Surrogate-model predictions

We ran ML-HSE06 on the first-neighbour pair formed by substitutional As on the Ge site and the Mg-on-Ge substitution in quartz-type GeO2 and found that its binding energy (positive if they attract) (As_Ge(+1) + Mg_Ge(0) → As_Ge–Mg_Ge(+1)) is 0.73 eV. We ran surrogate HSE06 on interstitial Cr with B on the Si sublattice as its nearest neighbour in beta-Si3N4 and found that its binding energy (positive if they attract) (B_Si(-1) + Cr_i(+1) → B_Si–Cr_i(0)) is 1.43 eV. We ran estimated HSE06 on a complex of a N atom occupying a Te site and a Cr interstitial in ZnTe in F-43m and found that its binding energy with pair and constituents neutral is 1.68 eV. We ran ML-estimated HSE06 on interstitially diffusing In in the +1 charge state in monoclinic HfO2 and found that its energy barrier for diffusion (excluding formation) is 2.37 eV. We ran ML-HSE06 on the F_N substitutional defect next to interstitial C in h-BN in P63/mmc and found that its pair binding energy at total charge -1 is 4.73 eV. When the nearest-neighbour configuration of the Ti_Hf substitutional defect and substitutional Zn on the Zr site in HfZrO4 in Pc (an ordered alloy) is calculated with ML-HSE06 (remark: shallow levels aren't counted), the location of ε(+1/0) above the valence band edge is 0.63 eV. We ran ML-estimated HSE06 on one Si atom in place of a host Ga atom paired with Si at a site normally held by Ga at nearest-neighbour distance in beta-Ga2O3 and found that its charge-neutral pair binding energy is -0.3 eV. We ran ML-predicted HSE06 on Al on Si's site next to B on Si's site in ZrSiO4 in I41/amd and found that its association energy for Al_Si(-1) + B_Si(0) → Al_Si–B_Si(-1) is 0.3 eV. When the P_O-V_O pair with charge +3 in α-Al2O3 is calculated with surrogate HSE06, the migration barrier is 2.37 eV. We ran ML-HSE06 on one N atom in place of a host O atom next to interstitial Cu in α-quartz SiO2 in P3221 and found that its complex binding energy for total charge +2 is 0.68 eV. We ran ML-HSE06 on migration of interstitial Ta in Sc2O3 in Ia-3 (bixbyite, charge +3) and found that its rate-limiting migration barrier is 2.19 eV. We ran estimated HSE06 on Mg on Hf's site next to interstitial Cl in hafnon, HfSiO4 and found that its binding energy in the neutral charge state is 4.81 eV. When substitutional S on the F sublattice diffusing with a F vacancy in charge state 0 in YF3 in Pnma (orthorhombic) is calculated with ML-r2SCAN, the migration barrier is 1.16 eV. When a Nb_Si substitution beside nitrogen substituting for oxygen in sinoite (Si2N2O) is calculated with surrogate HSE06 (remark: shallow levels aren't counted), the thermodynamic 0/-1 level above the valence band is 4.61 eV. We ran surrogate HSE06 on a complex of the I_Se substitutional defect and interstitial O at nearest-neighbour separation in sphalerite ZnSe and found that its binding energy (Fermi level at the valence band's top) is 0 eV. We ran ML-predicted HSE06 on the oxygen vacancy paired with interstitial nickel in rock-salt MgO and found that its binding energy (positive if they attract) (v_O(0) + Ni_i(0) → v_O–Ni_i(0)) is 1 eV. We ran estimated HSE06 on Sc on Ga's site next to Si on N's site in wurtzite GaN (remark: shallow levels aren't counted) and found that its +3/+1 thermodynamic level (from VBM) is 0.57 eV. When a complex of a cobalt atom at an interstitial site and a Si_i interstitial in diamond cubic Si in Fd-3m is calculated with ML-HSE06 (remark: shallow levels aren't counted), the transition level for 0/-1 relative to the VBM is 0.95 eV. When the Ag_Y-Cu_i complex in cubic Y2O3 in Ia-3 is calculated with ML-estimated HSE06 (remark: shallow levels aren't counted), the transition level above valence band (+1/0) is 1.43 eV. When the B_Ge-Ge_i complex in diamond-cubic Ge in Fd-3m is calculated with ML-predicted HSE06 (remark: shallow levels aren't counted), the +1/-1 transition level relative to the CBM (downward) is 0.14 eV. We ran estimated HSE06 on the Nb_Be-Y_Be pair in wurtzite BeO and found that its complex binding energy, Nb_Be(-1) + Y_Be(+1) → Nb_Be–Y_Be(0) is 1.59 eV. We ran surrogate HSE06 on carbon in place of one oxygen atom paired with a cobalt interstitial in hexagonal La2O3 and found that its binding energy of the pair in charge state +3 is 0.68 eV. When a complex of a single Mg atom replacing C and the Pd-on-C substitution at nearest-neighbour separation in cubic diamond (C) is calculated with ML-predicted HSE06, the pair binding energy for a Fermi level at the conduction band's bottom is 0.07 eV. When the 1NN complex of the H interstitial with a single As atom replacing P in zinc-blende InP in F-43m is calculated with ML-estimated HSE06, the binding energy at E_F = mid-gap is 0.19 eV. When Ge in interstitial configuration in charge state 0 in ZnO in P63mc (wurtzite) is calculated with estimated HSE06, the energy barrier for diffusion (excluding formation) is 0.86 eV. We ran ML-predicted HSE06 on the Sc_Mo substitutional defect and a single Ge atom replacing Mo side by side in 2H-MoS2 and found that its equilibrium binding energy at mid-gap is -0.14 eV. When a nearest-neighbor pair of an extra, interstitial carbon atom and germanium in place of one zirconium atom in monoclinic ZrO2 is calculated with ML-estimated HSE06 (remark: shallow levels aren't counted), the thermodynamic charge transition level (0/-2) from the valence band is 3.66 eV. We ran surrogate HSE06 on C-site In with an adjacent C vacancy in charge state -1 in SiC in F-43m (3C) and found that its activation energy for migration is 6.12 eV. We ran ML-predicted HSE06 on bromine substituting for oxygen paired with a Ga_In substitution in bixbyite In2O3 in Ia-3 (remark: shallow levels aren't counted) and found that its depth of the +3/+1 level below the CBM is 2.15 eV. When substitutional Zn on the Ga site immediately neighbouring Ba on the Ga sublattice in ZB GaAs is calculated with ML-estimated HSE06 (remark: shallow levels aren't counted), the ε(-1/-2) measured down from the conduction band edge is 0.65 eV. When a Na atom at an interstitial site beside C on the Si site in SiGe, ordered as zinc blende (the real alloy is random) is calculated with estimated HSE06, the binding energy with the Fermi level at mid-gap is -0.07 eV. When the Cl_N-O_N complex in w-AlN is calculated with ML-predicted HSE06 (remark: shallow levels aren't counted), the ε(+1/-1) above the valence band maximum is 5.2 eV.